Provenance: each value below was estimated by a machine-learned model emulating the named method, and none was calculated or measured. Some random noise has been added.

Going by ML-HSE06, the neutral-pair binding energy for a defect pair in silicon with the La_Si substitutional defect next to the Li-on-Si substitution should be 3.38 eV.
Estimated binding energy (neutral pair relative to its separate neutral parts, positive if bound) for Cl on a host lattice site paired with Co at an interstitial site at nearest-neighbour distance in Si (ML-HSE06): about 2.3 eV.
Within ML-HSE06, the pair dissociation energy (energy needed to split the neutral pair into isolated neutral defects) for the first-neighbour pair formed by the B interstitial and one Bi atom in place of a host Ge atom in SiGe (F-43m) comes to 0.62 eV.
For an extra Cl atom between lattice sites added to the vacancy-centred GeV cluster in silicon, the ML-HSE06 neutral-interstitial binding energy is 3.84 eV.
Q: What is the ML-HSE06 interstitial detachment energy (cost of moving the added interstitial far from the cluster, all species neutral) for interstitial vanadium bound to a vacancy decorated with three N on adjacent substitutional sites in Ge (Fd-3m)? A: 3.7 eV.
The entry for the W interstitial added to a cluster of three Si substituted next to a vacancy in germanium (remark: all defects neutral) records the ML-HSE06 binding energy of the added interstitial as 3.8 eV.
Entry for W on the Ge sublattice as a nearest neighbour of interstitial Pd in germanium: ML-HSE06 neutral-pair binding energy = about 1.1 eV.
[ML-HSE06] The pairwise binding energy for Ni substituting for Si directly beside an extra Hf atom between lattice sites in SiGe (F-43m) (remark: all defects neutral) is 2.33 eV.
Property: binding energy; system: the W interstitial and interstitial O side by side in SiGe (remark: all defects neutral); ML-HSE06 value: 0.5 eV.
